Surrogate-model predictions

Crystal & Theory & Remark & Interfacial work of separation [J m-2] \\
\hline
Fm-3m TaC(100) on P4/nmm HfSiS(001) & surrogate r2SCAN+rVV10 & - & 0.7 \\
La₂Zr₂O₇(110) grown on CuGaS₂(110) & surrogate r2SCAN+rVV10 & - & 0.8 \\
CoPt(001) grown on TaTe₂(20-1) & surrogate r2SCAN+rVV10 & - & 1.6 \\
AuSn₄(110) grown on RbN₃(101) & surrogate r2SCAN+rVV10 & this method failed a lab check: work of separation & 0.5 \\
Cu₂ZnGeSe₄(101) grown on NaTmS₂(0001) & surrogate r2SCAN+rVV10 & - & 0.4 \\
SrMoO₄(112) grown on Ag₃PSe₄(010) & surrogate r2SCAN+rVV10 & - & 0.5 \\
Pt₂Si₃(0001) grown on MoB₂(10-11) & surrogate r2SCAN+rVV10 & - & 3.7 \\
ZrTe(10-10) grown on LuPd(100) & surrogate r2SCAN+rVV10 & - & 1.9 \\
TbZn(110) grown on Zr₂Ni(110) & surrogate r2SCAN+rVV10 & - & 2.9 \\
ZrTe(10-11) grown on MgH₂(110) & surrogate r2SCAN+rVV10 & this method failed a lab check: work of separation & 1.5 \\
C2/m Ni3Sn4(001) on P212121 KAs(001) & surrogate r2SCAN+rVV10 & this method failed a lab check: work of separation & 0.6 \\
Fd-3m NdPt2(110) on P42/mnm Ti2N(111) & surrogate r2SCAN+rVV10 & - & 3.7 \\
Pm-3m LuPd(100) on P63/mmc Ti(0001) & surrogate r2SCAN+rVV10 & - & 3.7 \\
Pt(111) grown on V₃Sb(100) & surrogate r2SCAN+rVV10 & - & 4.8 \\
Ta₂Ni(211) grown on NbP(103) & surrogate r2SCAN+rVV10 & - & 4.2 \\
B-terminated TaB₂(0001)/Fe(110) interface & surrogate r2SCAN+rVV10 & this method has passed no lab check, and failed one on pairs that react & 4.4 \\
TaC(100) grown on ScPt(110) & surrogate r2SCAN+rVV10 & - & 2.7 \\
Co₂FeAl(110) grown on CaI₂(0001) & surrogate r2SCAN+rVV10 & this method failed a lab check: work of separation & 0.3 \\
Hf(10-10) grown on Cs₂P₃(001) & surrogate r2SCAN+rVV10 & this method failed a lab check: work of separation & 1.2 \\
YB₆(111)/Ce(111) interface & surrogate r2SCAN+rVV10 & this method has passed no lab check, and failed one on pairs that react & 2.5 \\
MnTe(0001) grown on hexagonal MoS₂(0001) & surrogate r2SCAN+rVV10 & - & 0.2 \\
TiRu(111) grown on PtGe₂(010) & surrogate r2SCAN+rVV10 & - & 3.5 \\
P6/mmm NbB2(0001) on Pn-3m Cu2O(111) & surrogate r2SCAN+rVV10 & this method failed a lab check: work of separation & 4.1 \\
Ru₅Si₃(100) grown on TiAl₃(001) & surrogate r2SCAN+rVV10 & - & 4.6 \\
AlB2-type YSi₂(10-11) grown on CsH(110) & surrogate r2SCAN+rVV10 & this method failed a lab check: work of separation & 0.6 \\
Pm-3m TiRe(111) on Fd-3m Si(111) & surrogate r2SCAN+rVV10 & this method failed a lab check: work of separation & 5.3 \\
Pb₂OClF(010) grown on KN₃(112) & surrogate r2SCAN+rVV10 & - & 0.3 \\
MoP₂(111) grown on Li(110) & surrogate r2SCAN+rVV10 & - & 2.1 \\
C2/c Ta6S(001) on P-62m Pd2Si(11-21) & surrogate r2SCAN+rVV10 & - & 4 \\
LaZn₅(0001) grown on Ni₃C(10-14) & surrogate r2SCAN+rVV10 & - & 3.9 \\
Ru(10-10) grown on Co₂MnSn(100) & surrogate r2SCAN+rVV10 & - & 5 \\
Ta₂AlC(0001) grown on Co₂AlSi₂(11-20) & surrogate r2SCAN+rVV10 & - & 4.6 \\